Machine-learning estimates, not calculations

[ML-HSE06] o-HfO2 (Pca21), complex of W substituting for Hf and one Si atom in place of a host O atom at nearest-neighbour separation: binding energy (positive if they attract) (Si_O(-2) + W_Hf(0) → Si_O–W_Hf(-2)) = 1.23 eV
[estimated HSE06] wurtzite GaN (P63mc), C on N's site next to Hf on Ga's site: binding energy, neutral complex from neutral partners = 2.91 eV
[surrogate HSE06] theta-Al2O3, nearest-neighbor pair of an Y_Al substitution and Ga replacing an Al atom: binding energy (positive if they attract) (Fermi level at the conduction band's bottom) = 0.01 eV
[surrogate HSE06] diamond cubic Si (Fd-3m), sodium atom at an interstitial site next to an extra, interstitial sodium atom: E_B (neutral) = -0.03 eV
[ML-estimated HSE06] monoclinic ZrO2, nearest-neighbor pair of Cd substituting for Zr and C substituting for O: defect-pair binding energy for C_O(+6) + Cd_Zr(-2) → C_O–Cd_Zr(+4) = 3.41 eV
[ML-HSE06] 3C-SiC, nearest-neighbor pair of S replacing a C atom and P in place of one Si atom: pair binding energy (P_Si(+1) + S_C(+2) + e⁻ → P_Si–S_C(+2)) = -0.81 eV
[ML-estimated HSE06] β-Ga2O3 (C2/m), Si on Ga's site next to Te on O's site: binding energy (positive if they attract) (Si_Ga(+1) + Te_O(0) → Si_Ga–Te_O(+1)) = -0.17 eV
[surrogate HSE06] α-quartz SiO2, nearest-neighbor pair of a V_Si vacancy and a B atom occupying a Si site: energy gain upon B_Si(+1) + v_Si(0) → B_Si–v_Si(+1) = 2.02 eV